ML-DFT-r2SCAN gives orthorhombic SmAs2O6(BrO3) (Pbcm, No. 57) an isotopically pure average lattice thermal conductivity at 300 K (r2SCAN, BTE) of 1.46 W/(m·K).
ML-DFT-r2SCAN gives orthorhombic LaAlO3(1 0 0) (Pnma, No. 62) an ionisation energy of 6.34 eV.
ML-DFT-r2SCAN gives triclinic BaLa5Ga3(1 0 0) (P1, No. 1) a surface formation energy of 0.73 J m⁻².
ML-DFT-r2SCAN gives tetragonal Ru2AlAs (P4/mmm, No. 123) a plasma energy ħω_p of 5.61 eV.
ML-r2SCAN+rVV10 predicts that Sr3PbI8 (P-1) has a bulk modulus of 15.5 GPa.
ML-DFT-HSE06 gives the Fe_Al defect in hexagonal AlN (P63mc, No. 186) (remark: further charges may be stable) a charge-state transition level (-/0) referenced to the VBM of 3.42 eV.
ML-r2SCAN with HSE06 band edges gives the F_S defect in stannite-type CuZn2GaS4 (growth conditions most conducive to defect formation) (remark: further charges may be stable) a formation energy (EF = Eg/2) of 1.58 eV.
ML-DFT-HSE06 gives trigonal CsLuW2O8 (P-3m1, No. 164) a predicted energy gap of 6.30 eV.
ML-r2SCAN with HSE06 band edges predicts that the V_N defect in hexagonal ordered In0.25Al0.75N (P63mc, No. 186) (growth conditions most conducive to defect formation) (remark: further charges may be stable) has a formation energy (EF = Eg/2) of 2.21 eV.
ML-r2SCAN+rVV10 gives amorphous arsenic-tellurium-selenium (24 at.% As, 46 at.% Te and 30 at.% Se) (remark: a learned potential made the glass) a ΔE_form of 0.07 eV atom⁻¹.
ML-r2SCAN with HSE06's shift gives amorphous Bi51Si49 oxynitride with 48% N (remark: a learned potential made the glass; this method failed a lab check) a predicted Tauc optical gap of 2.98 eV.
ML-DFT-r2SCAN predicts that monoclinic BaSe2O(1 0 -1) (P21, No. 4) has an ionisation energy of 4.73 eV.
ML-r2SCAN, quasi-harmonic to first order predicts that Ti3B4Mg (R-3m) has an αV/3 at 300 K (r2SCAN) of 7.4 10⁻⁶/K.
ML-DFT-r2SCAN predicts that CuCo3Pt12 (P4/mmm) has a plasma energy ħω_p of 5.27 eV.
ML-r2SCAN+rVV10 gives amorphous Ti31Ca2.6B2.2Mg1.5O48.8N13.8 (remark: a learned potential made the glass) a mass density ρm of 3.87 g/cm³.
ML-r2SCAN+rVV10 with HSE06 band edges predicts that Y3Ge5 (001) (Fdd2) on Cu2ZnSiTe4 (001) (I-42m) (remark: this method failed a lab check) has an n-type SBH of 0.39 eV.
ML-DFT-HSE06 predicts that orthorhombic Na2RuCl2F4 (Fmmm, No. 69) has a predicted energy gap of 2.30 eV.
ML-DFT-r2SCAN gives F in Ag at 900 K a grain-boundary segregation free energy ΔG_seg of -0.58 eV.
ML-r2SCAN with HSE06 band edges gives the SiGe (001)/PtBi2 interface (remark: this method failed a lab check) an n-type SBH of 0.81 eV.
ML-r2SCAN with HSE06's shift gives amorphous As24Sb76 (remark: a learned potential made the glass; this method failed a lab check) a predicted Tauc optical gap of 0.37 eV.
ML-r2SCAN+rVV10 predicts that PdPtSr4 (P4/mmm) has a predicted energy gap of 0.00 eV.
ML-r2SCAN+U+rVV10 gives CsTlZn2F8 (I4/mcm) an effective mass of a hole (m*h) of 3.5 m0.
ML-DFT-r2SCAN predicts that monoclinic AgPdF4 (C2/m, No. 12) (300 K) has a monoisotopic lattice thermal conductivity of 2.01 W/(m·K).
ML-r2SCAN+rVV10 with HSE06 band edges gives ZrMo2 (111) (Fd-3m) on PbI2 (0001) (P63mc) [4H polytype] (remark: this method failed a lab check) an n-type SBH of 0.20 eV.
ML-r2SCAN+D3 predicts that amorphous antimony-selenium (51 at.% Sb and 49 at.% Se) (remark: a learned potential made the glass) has an energy of formation per atom of -0.14 eV atom⁻¹.
ML-r2SCAN+rVV10 predicts that amorphous Hf11.9Nb11.6Si7.8O68.6 (remark: a learned potential made the glass) has a modulus of elasticity of 87 GPa.
ML-DFT-r2SCAN predicts that amorphous Co6Ni3Hf (remark: a learned potential made the glass) has a ΔE_form of -0.01 eV atom⁻¹.
ML-r2SCAN and r2SCAN+rVV10 predicts that orthorhombic La4NbAu3Se10 (Pna21, No. 33) has an electronic contribution to the dielectric constant of 10.1.
ML-r2SCAN with HSE06's shift gives amorphous gallium-germanium-antimony-sulfur (41 at.% Ga, 22 at.% Ge, 10 at.% Sb and 27 at.% S) (remark: a learned potential made the glass; this method failed a lab check) a predicted Tauc optical gap of 0.76 eV.
ML-DFT-r2SCAN predicts that Tb2Ni2Pb (Cmmm) (remark: 4f levels left out) has a predicted energy gap of 0.00 eV.
ML-HSE06 + spin-orbit coupling predicts that a CdTe/Hg0.375Cd0.625Se0.5625Te0.4375 heterostructure, (110) orientation, at the in-plane lattice constant of InSb (remark: this method failed a lab check) has a conduction band step from CdTe to Hg0.375Cd0.625Se0.5625Te0.4375 of -0.98 eV.
ML-r2SCAN+rVV10 gives monolayer MoSi2N4 on Al(100) an ideal work of separation (unrelaxed) of 0.30 J m⁻².